Estimated by a model fitted to DFT

Formula & Case & Method & Binding energy (positive if they attract) (Ca_Ga(0) + Lu_Ga(0) → Ca_Ga–Lu_Ga(0)) [eV] \\
\hline
β-Ga2O3 & nearest-neighbor pair of lutetium at a gallium site and calcium on the gallium site & estimated HSE06 & 0.09 \\